Values estimated by a neural network (not simulated directly).

When a Zn atom occupying an Al lattice site (ZnAl) in AlTaO4 [C2/m] is calculated with ML-DD-RSH-CAM (remark: further charges may be stable), the ε(-/0) − E_v is 2.18 eV.

We ran ML-r2SCAN meta-GGA on Rb3Gd(PO4)2 [P-3m1] and found that its static relative permittivity is 10.1.

When a-Mg22Si27Te51 (at.%) is calculated with ML-r2SCAN meta-GGA (remark: a learned potential made the glass), the dielectric constant κ (static) is 11.3.

We ran ML-r2SCAN meta-GGA on a neutral Pd vacancy in YbPdSn [P-62m] (Pd-rich) and found that its defect formation energy is 1.77 eV.